Learned estimates of DFT results (not first-principles results):

compound, functional, remark, work per unit area to separate the interface into two free surfaces [J/m2]
"cubic GeTe(111)/Cu(100) junction, fit 2", ML-r2SCAN+rVV10, this method failed a lab check, 1.6
MnAs(10-10)/Ca3WO6(10-1) junction, ML-r2SCAN+rVV10, this method failed a lab check, 1.1
"MnGa(001)/CaO(100) junction, fit 2", ML-r2SCAN+rVV10, this method failed a lab check, 0.9
Ti3Al(0001)/AgAlSe2(101) junction, ML-r2SCAN+rVV10, this method failed a lab check, 2.2
PtSe2(0001)/RbAlF4(001) junction, ML-r2SCAN+rVV10, this method failed a lab check, 0.2
"PaAs(100)/GeSe(001) junction, fit 2", ML-r2SCAN+rVV10, this method failed a lab check, 1.1
"Pa(101)/BaAg5(10-10) junction, fit 3", ML-r2SCAN+rVV10, this method failed a lab check, 2.2
SeO2(100)/GaSb(110) junction, ML-r2SCAN+rVV10, this method failed a lab check, 0.4
ZnGeP2(110)/KHoS2(0001) junction, ML-r2SCAN+rVV10, this method failed a lab check, 0.3
R-3m LiPb(10-11) on P63/mmc Ti2GaC(0001), ML-r2SCAN+rVV10, this method failed a lab check, 2.5
Be(10-10)/BaMoO4(112) junction, ML-r2SCAN+rVV10, this method failed a lab check, 1.0
TaS2(0001)/trigonal GeO2(10-10) junction, ML-r2SCAN+rVV10, this method failed a lab check, 0.4
"P63/mmc C(0001) on Fm-3m PbSe(110), fit 2", ML-r2SCAN+rVV10, this method failed a lab check, 0.3
C2/c Nb2O5(100) on I-4 ZnGa2Se4(100), ML-r2SCAN+rVV10, this method failed a lab check, 0.3
ferroelectric orthorhombic HfO2(210)/InN(11-20) junction, ML-r2SCAN+rVV10, this method failed a lab check, 1.7
Gd2BiO2(001)/CaF2(111) junction, ML-r2SCAN+rVV10, this method failed a lab check, 0.7
cubic HfO2(111)/CuAl(10-1) junction, ML-r2SCAN+rVV10, this method failed a lab check, 1.3
P63mc GaN(10-10) on Cmc21 Bi2SiO5(100), ML-r2SCAN+rVV10, this method failed a lab check, 2.2
Sn(100)/Si3Ge(210) [diamond structure (310)] junction, ML-r2SCAN+rVV10, this method failed a lab check, 1.5
Cr2AlC(0001)/Ga2AsP(100) [zincblende (110)] junction, ML-r2SCAN+rVV10, this method failed a lab check, 3.3
"P21/m ZrS3(001) on P21/c Mg3P2O8(011), fit 2", ML-r2SCAN+rVV10, this method failed a lab check, 0.2
R-3m PdCoO2(01-15) on F-43m AlSb(110), ML-r2SCAN+rVV10, this method failed a lab check, 2.2
GaGeTe(0001)/Ti2GaC(0001) junction, ML-r2SCAN+rVV10, this method failed a lab check, 2.0
Al(111)/RbPrSe2(10-14) junction, ML-r2SCAN+rVV10, this method failed a lab check, 0.6
Ta(110)/CoSi2(110) junction, ML-r2SCAN+rVV10, this method failed a lab check, 4.8
"TiRe(100)/NbAs(001) junction, fit 2", ML-r2SCAN+rVV10, this method failed a lab check, 5.5
TaNi2(110)/TiS2(0001) junction, ML-r2SCAN+rVV10, this method failed a lab check, 1.9
"ScPdSb(110)/rhombohedral GeTe(11-20) junction, fit 2", ML-r2SCAN+rVV10, this method failed a lab check, 1.4
Ca2Al2O5(010)/CaMnO3(100) junction, ML-r2SCAN+rVV10, this method failed a lab check, 3.1
Ir3Si4(100)/SrS(100) junction, ML-r2SCAN+rVV10, this method failed a lab check, 1.0
P4/mmm FePt(101) on P63mc CdSe(10-10), ML-r2SCAN+rVV10, this method failed a lab check, 1.4
Ta2C(10-10)/ScCl3(0001) junction, ML-r2SCAN+rVV10, this method failed a lab check, 0.9